Machine-learning estimates, not calculations

When the tetragonal Sn (100)/orthorhombic Sr3Sn2O7 (100) interface is calculated with estimated r2SCAN+rVV10 (remark: this method failed a lab check: work of separation), the ideal work of separation (W_sep) is 0.7 J/m2.
We ran estimated r2SCAN+rVV10 on the cubic Si (100)/tetragonal CuBSe2 (101) interface and found that its ideal work of separation (W_sep) is 1.6 J/m2.
When P42/mnm RuO2(110) on Cmcm SnSe(111) is calculated with estimated r2SCAN+rVV10 (remark: this method failed a lab check: work of separation), the ideal work of separation (W_sep) is 1.3 J/m2.
When the orthorhombic NiSi (001)/cubic BN (100) interface is calculated with estimated r2SCAN+rVV10 (remark: this method failed a lab check: work of separation), the ideal work of separation (W_sep) is 3 J/m2.
We ran estimated r2SCAN+rVV10 on Rh (111) on an YF3 (001) substrate (remark: this method failed a lab check: a work of adhesion's change between two substrates) and found that its separation work is 0.8 J/m2.
We ran estimated r2SCAN+rVV10 on the hexagonal AlN (11-20)/orthorhombic TlF (100) interface and found that its ideal work of separation (W_sep) is 0.6 J/m2.
When Fm-3m AgBr(100) on Fm-3m LiH(100) is calculated with estimated r2SCAN+rVV10, the ideal work of separation (W_sep) is 0.4 J/m2.
We ran estimated r2SCAN+rVV10 on the L12 VRh3 (111)/orthorhombic LaFeO3 (110) interface (remark: this method failed a lab check: work of separation) and found that its ideal work of separation (W_sep) is 2 J/m2.
We ran estimated r2SCAN+rVV10 on the hexagonal WC (11-20)/cubic Ba2MgWO6 (111) interface (remark: this method failed a lab check: work of separation) and found that its ideal work of separation (W_sep) is 2.3 J/m2.
We ran estimated r2SCAN+rVV10 on I4/mcm Hf2Si(001) on Im-3m Ta(100) and found that its ideal work of separation (W_sep) is 4.8 J/m2.
When the hexagonal Nb3Se4 (10-10)/tetragonal Nb5Ge3 (110) interface is calculated with estimated r2SCAN+rVV10, the ideal work of separation (W_sep) is 2.1 J/m2.
We ran estimated r2SCAN+rVV10 on P63/mmc Zr(10-11) on Pm-3m NiAl(110) and found that its ideal work of separation (W_sep) is 3.6 J/m2.
When I4/mcm V5Si3(100) on P-3m1 MgBr2(0001) is calculated with estimated r2SCAN+rVV10 (remark: this method failed a lab check: work of separation), the ideal work of separation (W_sep) is 0.5 J/m2.
We ran estimated r2SCAN+rVV10 on the tetragonal ZnF2 (100)/tetragonal SnF4 (001) interface and found that its ideal work of separation (W_sep) is 0.2 J/m2.
We ran estimated r2SCAN+rVV10 on the cubic ScN (100)/rhombohedral BaSiF6 (10-10) interface and found that its ideal work of separation (W_sep) is 0.5 J/m2.
When the hexagonal TiB2 (10-11)/cubic CrN (100) interface is calculated with estimated r2SCAN+rVV10 (remark: this method failed a lab check: work of separation), the ideal work of separation (W_sep) is 2.5 J/m2.
When the tetragonal WSi2 (001)/rhombohedral Y2C (10-14) interface is calculated with estimated r2SCAN+rVV10, the ideal work of separation (W_sep) is 3.2 J/m2.
We ran estimated r2SCAN+rVV10 on Fd-3m ScNi2(111) on F-43m BeS(110) (remark: this method failed a lab check: work of separation) and found that its ideal work of separation (W_sep) is 1.4 J/m2.
When the fcc Cu (100)/SiC (110) [F-43m] interface is calculated with estimated r2SCAN+rVV10 (remark: this method failed a lab check: work of separation), the ideal work of separation (W_sep) is 2.9 J/m2.
When the cubic CoO (100)/δ-ZnCl2 (100) interface is calculated with estimated r2SCAN+rVV10, the ideal work of separation (W_sep) is 0.8 J/m2.
We ran estimated r2SCAN+rVV10 on P63/mmc Co(10-11) on P42/mnm CrO2(101) and found that its ideal work of separation (W_sep) is 2.4 J/m2.
We ran estimated r2SCAN+rVV10 on Pb (001) on a BaWO4 (001) substrate (remark: this method failed a lab check: a work of adhesion's change between two substrates) and found that its separation work is 0.3 J/m2.
We ran estimated r2SCAN+rVV10 on the B2 TbMg (110)/fcc Rh (100) interface and found that its ideal work of separation (W_sep) is 4.6 J/m2.
When the rhombohedral MoB2 (01-12)/fcc Co (111) interface is calculated with estimated r2SCAN+rVV10, the ideal work of separation (W_sep) is 3.6 J/m2.
When Sn(100) on CaF2(110) (fluorite structure) is calculated with estimated r2SCAN+rVV10 (remark: this method failed a lab check: a work of adhesion's change between two substrates), the separation work is 0.3 J/m2.
We ran estimated r2SCAN+rVV10 on Fm-3m Ag(100) on C2/m CoGe(001) and found that its ideal work of separation (W_sep) is 2.3 J/m2.
We ran estimated r2SCAN+rVV10 on the cubic Laves phase ScNi2 (111)/hexagonal CaAgP (10-10) interface (remark: this method failed a lab check: work of separation) and found that its ideal work of separation (W_sep) is 2.7 J/m2.
When the tetragonal BaNb4O6 (100)/cubic NiAl (110) interface is calculated with estimated r2SCAN+rVV10, the ideal work of separation (W_sep) is 2.5 J/m2.
We ran estimated r2SCAN+rVV10 on the hexagonal WC (10-10)/tetragonal HgCdTe2 (001) [zincblende (100)] interface (remark: this method failed a lab check: work of separation) and found that its ideal work of separation (W_sep) is 0.5 J/m2.
We ran estimated r2SCAN+rVV10 on Pm-3m FeCo(110) on Fd-3m LaRh2(100) and found that its ideal work of separation (W_sep) is 3.3 J/m2.
We ran estimated r2SCAN+rVV10 on the L12 CuAu3 (100)/TiSi2 (010) [Cmcm] interface and found that its ideal work of separation (W_sep) is 3.1 J/m2.
When the rhombohedral CaPtF6 (01-12)/ferroelectric orthorhombic ZrO2 (210) interface is calculated with estimated r2SCAN+rVV10, the ideal work of separation (W_sep) is 1 J/m2.